According to ML-r2SCAN, the monoclinic SrBOP(011) surface (P2₁/c, #14) (from the bulk band edges) has a VBM depth below vacuum of 4.2 eV.
At the ML-r2SCAN level, amorphous hafnium strontium oxynitride (Sr/(Hf+Sr) = 0.11, N/(N+O) = 0.17) (remark: a learned potential made the glass) shows a total dielectric constant (electronic + ionic) of 20.
At the ML-r2SCAN+U level, monoclinic CuAs₂O₆ (C2/m, #12) shows an optical dielectric constant of 4.3.
According to ML-r2SCAN+rVV10, a TaSe₂ contact to ML HfSe₂ has an unrelaxed W_sep of 0.3 J m-2.
At the ML-r2SCAN with HSE06 band edges level, interstitial H in Li3BAs2 (P21/c) (in the growth that favours it most) (remark: further charges may be stable) shows an E_form (EF at midgap) of 1.2 eV.
According to ML-r2SCAN+rVV10, monoclinic TlGe₂PH₄Cl₆ (P2₁, #4) has a predicted band gap Eg of 3.4 eV.
At the ML-r2SCAN+rVV10 with HSE06 band edges level, the TaON (111̄)/tetragonal ZrO₂ (101) heterojunction, fit 3 shows a valence band offset Ev(film) − Ev(substrate) of 1.5 eV.
At the ML-r2SCAN+rVV10 level, amorphous Te₀.₅₆La₀.₄₄O₁.₇₈ (remark: a learned potential made the glass) shows an elastic modulus of 48 GPa.
According to ML-r2SCAN+rVV10, Pmc21 AlGaN2(100) [wurtzite (11-20)] on I4/mmm SrO2(001), fit 2 (remark: this method failed a lab check) has a W_sep of 1.0 J m-2.
At the ML-r2SCAN level, the monoclinic Gd₂In₃As₃H₄Se₄(100) surface (P2₁, #4) shows a VBM depth below vacuum of 5.1 eV.
At the ML-r2SCAN level, monoclinic BaCrS₂F (P2₁/m, #11) (remark: without LO-TO splitting) shows a highest-frequency Γ mode without LO–TO splitting of 464 cm-1.
At the ML-r2SCAN level, the trigonal ordered In₀.₅Ga₀.₅Al₄BiSb₄(101̄0) surface (P3m1, #156) shows a surface energy per unit area of 0.6 J m-2.